Rough figures, taken from calculations and perturbed at random.

In this work, the energy relative to the main interface site (in place of Ga, in the second atomic layer of In0.5Ga0.5P) for substitutional Be on the Al, Ga or In site at the In<sub>0.5</sub>Al<sub>0.5</sub>P/In<sub>0.5</sub>Ga<sub>0.5</sub>P(001) heterointerface (1.55×10¹⁴ atoms/cm²) at the approximate r2SCAN level is about 0.05 eV.
Here the binding energy (positive if they attract) (between neutral defects) for an Al<sub>Ge</sub>-Li<sub>i</sub> pair in diamond-cubic Ge (#227) is given by approximate HSE06 as 1.5 eV.
Within the approximate r2SCAN (Ansatz, on a learned potential's structure, mesh ang: 32) approximation, the segregation energy per defect for a Σ19(331) grain boundary in Rh with S at interstitial site 1 takes the value -1.47 eV.
The approximate r2SCAN+rVV10 with HSE06 band edges data give the electron barrier for P21/m Ta2Se3(10-1) on P-3m1 Sm2O2S(0001) (remark: this method failed a lab check: a barrier's change between two metals on one substrate; 4f levels left out) as 1.8 eV.
Method: approximate r2SCAN; property: metastable transition level above valence band (+1/0); structure: a Ga<sub>Hf</sub>-Vac<sub>O</sub> pair in ordered Hf<sub>0.5</sub>Zr<sub>0.5</sub>O<sub>2</sub> (#7, ordered arrangement of the alloy atoms); value: about 3.24 eV.
Approximate r2SCAN predicts the transition level above valence band (+1/0) for a B<sub>Si</sub>-N<sub>O</sub> pair in α-quartz SiO<sub>2</sub> (#154) to be about 1.84 eV.
[approximate PBE0] The transition level below conduction band (-1/-2) for a F<sub>O</sub>-Sr<sub>Hf</sub> pair in monoclinic HfO<sub>2</sub> (#14) (remark: at or just beyond a band edge in HSE06) is about 0.43 eV.
The approximate HSE06 functional places the binding energy (positive if they attract) (Fermi level at the valence band's top) for interstitial F next to interstitial F in α-quartz SiO2 (P3221) (remark: the host may rearrange around F_i–F_i(0); F_i(+1) can rearrange into a lower defect; F_i can rearrange into a lower defect) at about 0.83 eV.
Approximate r2SCAN predicts the segregation energy (from the interior of Si) for S incorporated on Ge or Si sites at the boundary between the Si<sub>0.5</sub>Ge<sub>0.5</sub> layer and the underlying Si(001) (0.84×10¹⁴ atoms/cm²) (remark: the alloy is an ordered stand-in) to be about 0.04 eV.
Within approximate r2SCAN+rVV10, the unrelaxed work of separation for monolayer BiOCl on IrO2(110) (remark: the sheet didn't stay whole) comes to 1.4 J/m².
Modelling a HfW<sub>2</sub>/diamond (001) stack (remark: this method failed its lab check) with approximate r2SCAN with HSE06 band edges, one finds that the electron barrier is about 3.62 eV.
If approximate HSE06 is used for a Ge<sub>Y</sub>-Vac<sub>Y</sub> pair in cubic Y<sub>2</sub>O<sub>3</sub> (remark: Ge_Y–v_Y(-4) may not be converged), the resulting transition level below conduction band (-2/-4) is about 1.26 eV.
The approximate r2SCAN value of the energy relative to the main interface site (in place of Si, in the second atomic layer of Si) for B in place of Ge or Si at the interface of Si0.75Ge0.25 on Si(001) (1.69×10¹⁴ per cm²) (remark: the alloy is an ordered stand-in) is 0.09 eV.
With approximate r2SCAN, the free energy of segregation to grain boundaries for W with Tc in solid solution (400 K) is about -0.75 eV.
In the case of the Ba<sub>4</sub>Ta<sub>2</sub>O<sub>9</sub> (10-10) (P6<sub>3</sub>/m)/ScN (100) (Fm-3m) interface, the conduction offset (film less substrate) from approximate r2SCAN+rVV10 with HSE06 band edges is 2.71 eV.
Turning to Ca migration by the vacancy mechanism in MgO (Fm-3m, rock-salt, on Mg's site, paired with a vacancy of Mg, charge -2), the approximate HSE06 migration barrier (in all three dimensions) amounts to about 2.45 eV.
For reference, the approximate PBE0 binding energy (positive if they attract) (C_O(+4) + Mg_Hf(-2) → C_O–Mg_Hf(+2)) for C on O's site next to Mg on Hf's site in HfO2 (Pca21) (remark: the host may rearrange around C_O(+4)) is 3.68 eV.
